crystal	theory	remark	valence offset (film less substrate) [eV]
CaSb2O6(10-12) on tetragonal HfO2(100), lattice match 2	ML-r2SCAN+rVV10 with HSE06 band edges	-	-0.7
AgI(110) on SnO2(100)	ML-r2SCAN+rVV10 with HSE06 band edges	-	2.6
MgAl2O4(100) on PdS(001)	ML-r2SCAN+rVV10 with HSE06 band edges	-	-2.8
rhombohedral BaTiO3(11-20) on cubic C(110)	ML-r2SCAN+rVV10 with HSE06 band edges	-	-1.8
ZnSe(110) on Sc2Se3(001)	ML-r2SCAN+rVV10 with HSE06 band edges	-	-0.3
Rb2Se(110) on CuBS2(101)	ML-r2SCAN+rVV10 with HSE06 band edges	-	-0.3
AgGaTe2(110) on GaP(110)	ML-r2SCAN+rVV10 with HSE06 band edges	-	0.3
cubic C(100) on CaO(100)	ML-r2SCAN+rVV10 with HSE06 band edges	-	0.1
InS(010) on BaSnO3(100)	ML-r2SCAN+rVV10 with HSE06 band edges	-	1.9
Fd-3m C(100) on Cmcm InI(010)	ML-r2SCAN+rVV10 with HSE06 band edges	-	-1.0
rhombohedral GeTe(11-20) on Dy2O3(110)	ML-r2SCAN+rVV10 with HSE06 band edges	4f levels left out	3.3
CrSBr(001) on TiS2(0001)	ML-r2SCAN+rVV10 with HSE06 band edges	-	-0.9
BaS(100) on LaTaO4(100)	ML-r2SCAN+rVV10 with HSE06 band edges	-	1.9
RbCl(100) on ZnTe(110), lattice match 2	ML-r2SCAN+rVV10 with HSE06 band edges	-	-2.6
Fm-3m PbTe(100) on P42/mnm TiO2(101)	ML-r2SCAN+rVV10 with HSE06 band edges	-	2.6
KNdS2(10-14) on Ge(111), lattice match 3	ML-r2SCAN+rVV10 with HSE06 band edges	4f levels left out	-2.3
Rb2PtC2(10-10) on InGaAs2(100) [zincblende (110)], lattice match 2	ML-r2SCAN+rVV10 with HSE06 band edges	-	0.9
Cu2CdSiTe4(110) on SiC(111)B [F-43m]	ML-r2SCAN+rVV10 with HSE06 band edges	-	1.0
F-43m InSb(110) on P-3m1 HfSe2(0001)	ML-r2SCAN+rVV10 with HSE06 band edges	-	0.9
CaF2(110) on NiPS3(001)	ML-r2SCAN+rVV10 with HSE06 band edges	-	-2.1
P63mc CuI(10-10) on Fdd2 PtF4(100)	ML-r2SCAN+rVV10 with HSE06 band edges	-	1.6
CuPN2(100) on GeSe(100)	ML-r2SCAN+rVV10 with HSE06 band edges	-	-0.6
PdSe(100) on AgAlTe2(101)	ML-r2SCAN+rVV10 with HSE06 band edges	-	-0.1
TlBr(110) on AlO2H(100)	ML-r2SCAN+rVV10 with HSE06 band edges	-	2.2
LaAsTe(101) on InGaAs2(100) [zincblende (110)], lattice match 2	ML-r2SCAN+rVV10 with HSE06 band edges	-	0.2
ScVO4(101) on InF3(01-12)	ML-r2SCAN+rVV10 with HSE06 band edges	-	2.7
MgRh2O4(110) on NdAlO3(10-14)	ML-r2SCAN+rVV10 with HSE06 band edges	4f levels left out	1.5
C2/c ZnSiO3(100) on F-43m TbNiSb(110)	ML-r2SCAN+rVV10 with HSE06 band edges	4f levels left out	-4.2
SrTa2O6(001) on Cu2SiSe3(010)	ML-r2SCAN+rVV10 with HSE06 band edges	-	-3.6
Sr3SiO5(110) on AlInP2(001) [zincblende (100)], lattice match 4	ML-r2SCAN+rVV10 with HSE06 band edges	-	-1.3
Ar(111) on Pd3P2S8(0001)	ML-r2SCAN+rVV10 with HSE06 band edges	-	-3.9
tetragonal BaTiO3(110) on FeP2(001)	ML-r2SCAN+rVV10 with HSE06 band edges	-	-2.5